Surrogate-model predictions

When TaIr<sub>3</sub>(100) grown on BaWO<sub>4</sub>(112) is calculated with surrogate r2SCAN+rVV10 (remark: this method failed a lab check: work of separation), the interfacial work of separation is 1.42 J/m².

We ran surrogate r2SCAN+rVV10 on PaAs<sub>2</sub>(001) grown on ZnIn<sub>2</sub>Se<sub>4</sub>(100) (remark: this method failed a lab check: work of separation) and found that its interfacial work of separation is 0.69 J/m².

When Pd(100) grown on RuAl(110) is calculated with surrogate r2SCAN+rVV10, the interfacial work of separation is 4.26 J/m².

We ran surrogate r2SCAN+rVV10 on I4/mmm Sm2O2Te(102) on Fd-3m Si(100) and found that its interfacial work of separation is 1.4 J/m².

We ran surrogate r2SCAN+rVV10 on TaIrTe<sub>4</sub>(001) grown on LuS(100) and found that its interfacial work of separation is 0.76 J/m².

When PtGe<sub>2</sub>(110) grown on FeNi(101) is calculated with surrogate r2SCAN+rVV10, the interfacial work of separation is 2.73 J/m².

We ran surrogate r2SCAN+rVV10 on R-3m Sb(0001) on Pnma ThS2(001) (remark: this method failed a lab check: work of separation) and found that its interfacial work of separation is 0.63 J/m².

We ran surrogate r2SCAN+rVV10 on I4/mmm MoSi2(110) on Cmmm BiTi8O7(010) and found that its interfacial work of separation is 2.15 J/m².